ML-HSE predicts that the (100) surface of TeO3 (tellurium trioxide) (P4/ncc) (from the bulk band edges) has an E_vac − E_CBM of 7.76 eV.
ML-r2SCAN+rVV10 predicts that the (001) surface of FeTe (P4/nmm) (from the bulk band edges) has an E_vac − E_CBM of 4.15 eV.
ML-HSE gives the (100) surface of BaSe (Fm-3m) (from the bulk band edges) an E_vac − E_CBM of 2.12 eV.
ML-r2SCAN+rVV10 gives the Si2H10CdCl4N2 (010) surface (P21/c) (from the bulk band edges) an E_vac − E_CBM of 2.92 eV.
ML-r²SCAN gives the Sr2BaBN3 (110) surface (P4/mmm) (from the bulk band edges) an E_vac − E_CBM of 1.09 eV.
ML-HSE predicts that the (0001) surface of BaSn2CdSi2O8 (P-3m1) (from the bulk band edges) has an E_vac − E_CBM of 1.73 eV.
ML-HSE gives the Mg3Te2O (101) surface (Cc) (from the bulk band edges) an E_vac − E_CBM of 3.07 eV.
ML-r²SCAN gives the PrHo3S6 (30-1) surface (P21/m) (from the bulk band edges) (remark: 4f levels left out) an E_vac − E_CBM of 4.91 eV.
ML-r²SCAN predicts that the SrPd2O3 (116) surface (I41/amd) (from the bulk band edges) has an E_vac − E_CBM of 3.22 eV.
ML-HSE gives the Hf2O(NbO4)2 (20-1) surface (C2/m) (from the bulk band edges) an E_vac − E_CBM of 4.09 eV.
ML-HSE gives the (11-1) surface of Tl2S3 (C2/c) (from the bulk band edges) an E_vac − E_CBM of 3.48 eV.
ML-HSE gives the (10-14) surface of AgNO3 (silver nitrate) (R-3c) (from the bulk band edges) an E_vac − E_CBM of 3.89 eV.
ML-HSE predicts that the InAlSiS4 (001) surface (I222) (from the bulk band edges) has an E_vac − E_CBM of 3.10 eV.
ML-r²SCAN predicts that the CuGaMoO5 (010) surface (P21/c) (from the bulk band edges) has an E_vac − E_CBM of 4.88 eV.
ML-HSE gives the (101) surface of HfSiO4 (hafnium silicate) (I41/a) (from the bulk band edges) an E_vac − E_CBM of 1.59 eV.
ML-r²SCAN predicts that the Y7ScO12 (20-1) surface (C2/c) (from the bulk band edges) has an E_vac − E_CBM of 1.45 eV.
ML-r²SCAN gives the Ba2GdAg5S6 (10-1) surface (C2/m) (from the bulk band edges) an E_vac − E_CBM of 3.04 eV.
ML-HSE gives the SbS2 (010) surface (C2/m) (from the bulk band edges) an E_vac − E_CBM of 3.98 eV.
ML-HSE gives the K6Ba2YHf6GaS20 (100) surface (P-1) (from the bulk band edges) an E_vac − E_CBM of 2.81 eV.
ML-r²SCAN predicts that the ScTa3O9 (001) surface (P21/m) (from the bulk band edges) has an E_vac − E_CBM of 3.89 eV.
ML-r2SCAN+rVV10 gives the Zr2SeS3 (001) surface (Pmn21) (from the bulk band edges) an E_vac − E_CBM of 5.35 eV.
ML-HSE gives the (010) surface of HoTaO4 (C2/c) (from the bulk band edges) (remark: 4f levels left out) an E_vac − E_CBM of 2.90 eV.
ML-r2SCAN+U gives the (001) surface of LiLa5MnMo4O19 (P21/m) (from the bulk band edges) an E_vac − E_CBM of 3.09 eV.
ML-r2SCAN+rVV10 gives the Al9Zn2GaTe2As10 (10-11) surface (R-3) (from the bulk band edges) an E_vac − E_CBM of 3.81 eV.